# Output of a DFT surrogate for materials that may not exist (not simulated directly)

We ran ML-RPBE on a CrRu3(0001) slab in P-6m2 and found that its RPBE adsorption energy of CO is -1.63 eV. We ran ML-r²SCAN+U on a PbF2(101) slab in P4_2/mnm (from the bulk band edges) and found that its ionization energy is 6.49 eV. When La0.5Y0.5Al0.75In0.25O3/BaSn0.25Ge0.75O3 on KNbO3(001) is calculated with an ML model of a dielectric-dependent hybrid + spin-orbit coupling (remark: this method failed a lab check), the conduction-band offset (second layer minus the first layer) is -4.04 eV. When a Ca interstitial in CaLa2O4 in Fd-3m is calculated with ML-r²SCAN with HSE06 band edges (remark: further charges may be stable), the trap level Et − Ev (1+/0) is 4.90 eV. When Sc4PtAl in Cm is calculated with ML-DFT-r2SCAN, the intraband plasma frequency is 1.97 eV. We ran ML-r²SCAN with HSE06 band edges on a ZrRu2 contact to c-BN (001) (remark: this method failed a lab check) and found that its n-type Schottky barrier height is 3.59 eV. When LiSc2AgBe8S12 in P1 is calculated with ML-DFT-r2SCAN, the predicted bandgap energy is 2.12 eV. We ran an ML model of the study of adsorption in HSE06 (starting from r²SCAN's structures) on a GaSn2Ge(001) slab in I-42d and found that its adsorption energy E_ads of H2O calculated with the HSE06 hybrid functional is -0.37 eV. When a Fe2Co5Ge(041) slab in Pbam is calculated with ML-DFT-r2SCAN, the vacuum work function is 4.83 eV. We ran ML-r²SCAN with HSE06 band edges on Mo at the As position in MgSiAsP in Cc (remark: further charges may be stable) and found that its trap level Et − Ev (1+/0) is 0.65 eV. We ran ML-HSE06 + spin-orbit coupling on an InP/InxGa1−xP (x = 0.4375) heterostructure (substrate: GaAs(001)) (remark: this method failed a lab check) and found that its conduction-band offset (second layer minus the first layer) is 0.36 eV. When the (100) surface of Eu3Dy2Si3 in Fmm2 is calculated with ML-RPBE, the DFT (RPBE) adsorption energy for H* is -0.76 eV. We ran ML-r²SCAN+U on HgSb5Hf5F30 in I-4 and found that its ΔEf is -3.22 eV/atom. We ran ML-DFT-HSE06 on amorphous antimony-tellurium-sulfur (15 at.% Sb, 14 at.% Te and 71 at.% S) (remark: a learned potential made the glass) and found that its predicted band gap Eg excluding band-tail states is 1.77 eV. When a TiCoB(20-21) slab in P-62m is calculated with ML-DFT-PBEsol, the γ_surf is 3.25 J/m^2. When bilayer NbSeS is calculated with ML-r²SCAN+rVV10 (remark: this method failed a lab check), the work of separation is 0.370 J/m^2. We ran ML-DFT-r2SCAN on a neutral N vacancy in C3H5N3O8 in Cmc21 (N-rich) and found that its defect formation energy is 1.32 eV. When Th2CoC in Cmcm is calculated with ML-DFT-r2SCAN, the room-temperature resistivity is 44.4 micro-ohm cm. We ran ML-DFT-r2SCAN on a solid solution of mercury in silver at a temperature of 600 K and found that its Gibbs energy of GB segregation is -0.13 eV. We ran ML-DFT-r2SCAN on Ti6Fe2CuNi3Sb6 in Cc and found that its incompressibility is 134 GPa. We ran ML-r²SCAN+rVV10 on a LiGdHg10Se4S8(100) slab in Pc and found that its γ_surf is 0.34 J/m^2. We ran ML-DFT-r2SCAN on the Zr3Tl–amorphous HfSiO4 interface (remark: a learned potential made the glass) and found that its rigid work of separation is 1.51 J/m^2. When ordered Y3Si0.4Sn0.6Se2 in R-3m is calculated with ML-r²SCAN+D4, the incompressibility is 71 GPa. We ran an ML model of the study of a defect (r²SCAN+rVV10, against HSE06's band edges) on Bi on S's site in TlSc5S8 in C2/m (remark: further charges may be stable) and found that its defect formation energy E_f (EF at midgap, most favorable chemical potentials) is 1.92 eV.